Estimates, from a fitted model

Columns: ML-estimated mean atomic volume [Å³]; ML-estimated melting point [K]; ML-estimated enthalpy of formation [eV/atom]; ML-estimated room-temperature thermal conductivity [W m⁻¹ K⁻¹]; ML-estimated hardness [GPa]
Hg$_2$Ge, 23.0, 470, 0.09, 12, 1.09
Sn$_5$H$_3$NO$_2$Te, 19.62, 700, -0.54, 1.3, 2.22
Eu$_2$O$_2$CN$_2$ (#164), 14.37, 1700, -2.09, 5.9, 6.8
RbTiSN, 20.6, 1400, -1.44, 3.0, 3.62
AgGeSbO5, 12.99, 1300, -1.48, 3.1, 5.5
Li$_2$SiH$_{16}$S$_8$Se$_3$ (#14), 15.97, 450, -0.40, 1.3, 1.02
BaGeH$_2$S$_4$, 21.4, 940, -0.97, 1.7, 2.12
MgTi$_2$CuO$_6$ (#148), 10.30, 1800, -2.80, 3.5, 9.3
FeSb13, 28.0, 760, -0.02, 2.7, 1.66
SnHg$_6$N$_4$Cl$_6$, 22.2, 710, -0.29, 0.9, 1.12
SrP$_{0.75}$As$_{0.25}$H$_{10}$S$_3$O$_5$, 11.84, 590, -1.15, 0.8, 0.79
Tl2Pb3 (I-4m2), 29.6, 490, -0.02, 14, 0.394
NaW$_3$Si$_2$P$_6$O$_{25}$ (#163), 13.10, 1200, -2.44, 3.6, 8.8
Gd$_3$Ni$_5$Pt$_{19}$, 15.85, 1900, -0.45, 26, 3.61
Na3PrSi2O7, 13.64, 1500, -2.97, 1.6, 5.5
SrAu$_2$Cl$_8$, 27.7, 510, -1.03, 0.8, 0.93